Machine-learning estimates, not calculations

hexagonal NbSi2(0001)/rhombohedral Bi2Te2Se(0001) interface | ML-predicted r2SCAN+rVV10 (remark: this method failed a lab check: work of separation) | work per unit area to separate the interface into two free surfaces: 0.9 J m⁻²
cubic AlP(111)A/monoclinic ZrMo2O8(20-1) interface | ML-predicted r2SCAN+rVV10 | work per unit area to separate the interface into two free surfaces: 1.49 J m⁻²
rhombohedral RbTmO2(10-14)/cubic Si(111) interface | ML-predicted r2SCAN+rVV10 | work per unit area to separate the interface into two free surfaces: 1.45 J m⁻²
trigonal Ti2O(10-10)/cubic Pt(110) interface | ML-predicted r2SCAN+rVV10 | work per unit area to separate the interface into two free surfaces: 6.6 J m⁻²
tetragonal ZrSiS(001)/cubic Cs2SnCl6(100) interface | ML-predicted r2SCAN+rVV10 (remark: this method failed a lab check: work of separation) | work per unit area to separate the interface into two free surfaces: 0.21 J m⁻²
Pnma TiB(001) on Imma Zn2SnO4(001) [spinel (100)] | ML-predicted r2SCAN+rVV10 (remark: this method failed a lab check: work of separation) | work per unit area to separate the interface into two free surfaces: 3.24 J m⁻²
cubic ZrN(100)/cubic CdF2(110) interface | ML-predicted r2SCAN+rVV10 (remark: this method failed a lab check: work of separation) | work per unit area to separate the interface into two free surfaces: 2.23 J m⁻²
orthorhombic FeSe2(001)/orthorhombic ScAlN2(100) [wurtzite (11-20)] interface | ML-predicted r2SCAN+rVV10 | work per unit area to separate the interface into two free surfaces: 1.81 J m⁻²
cubic TaN(100)/tetragonal Ba2ZnN2(001) interface | ML-predicted r2SCAN+rVV10 (remark: this method failed a lab check: work of separation) | work per unit area to separate the interface into two free surfaces: 0.93 J m⁻²
monoclinic Pd5B2(100)/hexagonal Hf(10-11) interface | ML-predicted r2SCAN+rVV10 | work per unit area to separate the interface into two free surfaces: 4.27 J m⁻²
cubic TiIr3(100)/tetragonal PaAs2(001) interface | ML-predicted r2SCAN+rVV10 | work per unit area to separate the interface into two free surfaces: 4.57 J m⁻²
rhombohedral MoB2(10-14)/trigonal MgBe2N2(0001) interface | ML-predicted r2SCAN+rVV10 (remark: this method failed a lab check: work of separation) | work per unit area to separate the interface into two free surfaces: 1.28 J m⁻²
orthorhombic LaOS(110)/trigonal PtS2(0001) interface | ML-predicted r2SCAN+rVV10 | work per unit area to separate the interface into two free surfaces: 0.51 J m⁻²
P63/mmc Tc(0001) on P6422 TaSi2(10-11) | ML-predicted r2SCAN+rVV10 | work per unit area to separate the interface into two free surfaces: 4.33 J m⁻²
orthorhombic CaTiO3(010)/cubic Cu3NbS4(100) interface | ML-predicted r2SCAN+rVV10 | work per unit area to separate the interface into two free surfaces: 1.03 J m⁻²
cubic ThNiSn(110)/cubic ZrOS(110) interface | ML-predicted r2SCAN+rVV10 | work per unit area to separate the interface into two free surfaces: 1.44 J m⁻²